# Predictions of a model fitted to DFT for known or invented materials

Li4TiOsO6 (space group C2) was studied in ML-PBE0, where its energy of formation equals -2.16 eV/atom. Zr6ON6 (space group P3m1) was studied in ML-r2SCAN, where its phonon-limited resistivity at 300 K equals 60 μΩ cm. amorphous Zn–In–Te–S (12 at.% Zn, 4 at.% In, 10 at.% Te and 74 at.% S) was studied in ML-r2SCAN with HSE06's shift (remark: a learned potential made the glass; this method failed a lab check), where its estimated Tauc gap equals 1.48 eV. Within ML-r2SCAN, the Pd5Bi2 (100) surface (space group C2/m) is found to have a surface energy of 0.86 J/m2. amorphous WSiOx (W:Si = 93:7) was studied in ML-r2SCAN (remark: a learned potential made the glass), where its static dielectric constant equals 11.3. Within ML-r2SCAN+U+rVV10, Ca(H2AsO4)2·2H2O (space group P2_1/c) (remark: without LO-TO splitting) is found to have a top optical phonon of 3524 cm-1. Cs2AgAlSb2 (space group Ibam) was studied in ML-r2SCAN+rVV10, where its shear modulus equals 12.1 GPa. P21/c Ba3As14(011) on R-3m Bi2GeTe4(0001) was studied in ML-r2SCAN+rVV10 (remark: this method failed a lab check), where its work of separation equals 0.19 J/m². HgSc2Se4 (space group Fd-3m) was studied in ML-r2SCAN+rVV10, where its hole mass equals 0.63 m_e. Within ML-r2SCAN with hybrid band edges, the a-Zn0.7Si0.3O1.3/1L WSe2 interface (remark: a learned potential made the glass; this method failed a lab check) is found to have an electron barrier of 0.44 eV. a TaTe4 (100)/SrTiO3 (100) junction was studied in ML-r2SCAN+rVV10 (remark: this method failed a lab check), where its work of separation equals 0.37 J/m². Within ML-r2SCAN with HSE06 band edges, substitutional aluminum on the zinc site (Al_Zn) in MgZn3S4 (space group I-42m) (optimal growth conditions for forming the defect) (remark: further charges may be stable) is found to have a formation energy with Fermi level in mid gap of -0.46 eV.